Formula, Symmetry, Theory, Result
O15 Sr8 W2, "Pnma, #62", ML-DFT (r2SCAN), electronic permittivity 3.82
spinel Sc2CdSe4, -, ML-DFT (r2SCAN), electronic permittivity 7.76
Ge2 O7 W1, "P-1, #2", ML-DFT (r2SCAN), electronic permittivity by r2SCAN 4.11
NaScZrO4, Pmc21, ML-r²SCANh, electronic permittivity 3.76
Gd2O2Se, Cmc21, ML-hybrid DFT (HSE06), electronic permittivity 5.16
Li4 Mo1 O5, "C2/c, #15", ML-DFT (r2SCAN), electronic permittivity 3.94
Ba1 O8 P2 Ti1, "P-3m1, #164", ML-hybrid DFT (HSE06), electronic permittivity 3.14
O13 Te2 W2 Y2, "P-1, #2", ML-PBE0, electronic permittivity 3.95
Ca6 Cl1 H1 S7 Zn1, "Pmn2_1, #31", ML-DFT (r2SCAN), electronic permittivity by r2SCAN 4.44
Au1 Ca1 Ga1 O6 Y1, "P2_12_12_1, #19", ML-DFT (r2SCAN), electronic permittivity 6.51
Be2IBr4Cl, Fmm2, ML-hybrid DFT (HSE06), electronic permittivity 3.09
Al1 Ga1 S1 Se1, "R3m, #160", ML-DFT (r2SCAN), electronic permittivity 5.94
Al6WO12, R-3, ML-hybrid DFT (HSE06), electronic permittivity 3.68
F3 Mn1 Rb1, "Pnma, #62", "ML-HSE06, on the structure from r²SCAN+U", electronic permittivity 2.20
Ca2 Mg6 O13, "C2/m, #12", ML-r²SCAN+U and HSE06, electronic permittivity 2.86
Br1 F6 Ir1, "P-1, #2", ML-r²SCAN and HSE06, electronic permittivity 3.01